Approximate values from a learned model for possibly hypothetical materials

RbSrVS$_{4}$ [#11] by ML-r2SCAN+rVV10 → estimated VBM–CBM gap 1.75 eV
Sc$_{6}$Ru$_{2}$ON [#225] by ML-r²SCAN → estimated VBM–CBM gap 0.00 eV
Ti15InGe3Sb2N3 [I-4] by ML-r²SCAN → estimated VBM–CBM gap 0.00 eV
Nb$_{7}$Si$_{4}$BiO$_{20}$ [#3] by ML-r²SCAN → estimated VBM–CBM gap 0.41 eV